Estimated by a model fitted to DFT

Formula & System & Theory & Remark & Double donor level (+1/+2) below E$_c$ [eV] \\
\hline
monoclinic ZrO$_2$ & complex of an interstitial chlorine atom and an interstitial potassium atom (Cl$_\text{i}$–K$_\text{i}$) & estimated hybrid DFT (HSE06) & shallow levels aren't counted & 2.96 \\